According to ML-r2SCAN+rVV10, the (102) surface of CdSnAsP (I212121) has a surface energy of 0.76 J/m². According to ML-r²SCAN, the (112̄3) hexagonal Au3 C8 W9 surface (P6̄m2, no. 187) has a work function of 4.72 eV. According to ML-r²SCAN, AuCd on amorphous ZrO2 (remark: a learned potential made the glass) has a unrelaxed work of separation of 0.68 J/m². At the ML-r²SCAN level, the (010) triclinic Ca3 Pd3 Te4 surface (P1, no. 1) shows a work function of 4.29 eV. According to ML-r2SCAN with HSE06 band edges, the NiGa–Ge(100) interface (remark: this method failed a lab check) has an electron barrier of 0.58 eV. At the ML-r²SCAN level, copper containing dissolved antimony at 800 kelvin shows a free energy of segregation to grain boundaries of -0.71 eV. At the ML-r²SCAN level, MgInAlSe4 (I-4) (at 300 K) shows an isotopically pure lattice thermal conductivity of 5.7 W/(m K). At the ML-r²SCAN level, the (110) tetragonal Al2 Ir1 W2 surface (I4/mmm, no. 139) shows a surface energy of 2.42 J/m². According to ML-r²SCAN, monoclinic Ge5 Ni12 (C2/m, no. 12) has a shear modulus of 58 GPa. According to ML-r²SCAN, glassy Sr₀.₄₆Si₀.₄₃La₀.₁₁O₁.₄₈ (remark: a learned potential made the glass) has a formation energy of -3.24 eV/atom. At the ML-HSE06 + spin-orbit coupling level, Al0.125Ga0.875P/In0.5Ga0.5As0.625P0.375 on In0.0815Ga0.9185As(001) (remark: this method failed a lab check) shows a hole barrier from the first layer into the second of -0.25 eV. According to ML-r2SCAN with HSE06 band edges, the HfNi₂Ga–GaN(0001) interface (remark: this method failed a lab check) has an electron barrier of 0.59 eV. According to ML-PBEsol, Y3InNiGe (Imm2) has a resistivity at 300 K of 100 μΩ cm. According to ML-HSE06, amorphous Se89Ta11 oxide (remark: a learned potential made the glass) has an estimated gap with tail states of 4.14 eV. At the ML-r²SCAN level, glassy tungsten aluminum scandium zirconium oxynitride (W₀.₆Al₀.₁₆Sc₀.₁₇Zr₀.₀₇O₁.₇₁₁N₀.₄₈₃) (remark: a learned potential made the glass) shows a static dielectric constant of 14.3. According to ML-r²SCAN, the (100) tetragonal Ac6 N1 O24 Si6 Tl1 surface (P4bm, no. 100) has an ionization potential of 6.12 eV. At the ML-r2SCAN and HSE06 level, monoclinic Ge1 Mg1 Mo2 Na2 O8 (C2/c, no. 15) shows an electronic permittivity of 4.17. According to ML-HSE06, orthorhombic Mg5 O7 Zn2 (Cmc2₁, no. 36) has an estimated band gap of 4.21 eV. According to ML-r2SCAN+rVV10, the (101̄0) hexagonal Lu2 Te1 surface (P6₃/mmc, no. 194) has a work function of 3.69 eV. According to ML-HSE06, Na8Hf7N12 (C2/m) has an estimated band gap of 2.25 eV. According to ML-r2SCAN+rVV10, a Bi₂GeTe₄(0001) (R3̄m)/Ta₃N₅(001) (Cmcm) stack (remark: this method failed a lab check) has a work of separation of 0.51 J/m². According to ML-r²SCAN, the (001) surface of MnFeCo2 (I-4m2) has a surface energy of 2.44 J/m². At the ML-r2SCAN+rVV10 level, P-3m1 Pr2O2Se(01-11) on Pm-3m BaSnO3(110), fit 4 (remark: this method failed a lab check) shows a work of separation of 1.05 J/m². At the ML-r²SCAN level, monoclinic Ba8 Ge2 Y1 (C2/m, no. 12) shows an estimated band gap of 0.00 eV. At the ML-r²SCAN level, hexagonal Cd2 Cr1 N4 V1 (P6₃/mmc, no. 194) shows an estimated band gap of 0.00 eV. At the ML-r2SCAN+rVV10 level, triclinic C₂₀H₃₂Cl₂AgN₄O₁₂ (P1̄, no. 2) shows a formation energy of -0.35 eV per atom. At the ML-r2SCAN with HSE06 band edges level, a lithium-for-strontium substitution in hexagonal O26 P6 Sr10 (P6̄, no. 174) (growth conditions most conducive to defect formation) (remark: further charges may be stable) shows a formation energy with Fermi level in mid gap of 0.74 eV. According to ML-r²SCAN, tetragonal As1 In4 Se3 (I4/mmm, no. 139) has a shear modulus of 27.9 GPa. At the ML-r2SCAN+U level, Ba3Co3(TeO6)(AsO4)2 (P321) (remark: without LO-TO splitting) shows a highest zone-center phonon frequency of 871 cm⁻¹. According to ML-r²SCAN, amorphous Sb84Ti16 oxynitride with 21% N (remark: a learned potential made the glass) has a formation energy of -1.58 eV/atom. According to ML-r2SCAN+rVV10, glassy Zr₀.₃₈Sb₀.₃₇Si₀.₂₅ (remark: a learned potential made the glass) has a formation energy of -0.39 eV/atom. At the ML-r²SCAN level, the Ti₂N–BeTe(001) interface shows an interface energy of 1.06 J/m².